| compound | symmetry | case | theory | ΔE$_f$ [eV] |
|---|---|---|---|---|
| FeCuNiMoPt2 | Immm | neutral Fe vacancy, Fe-rich | ML-r2SCAN | 1.53 |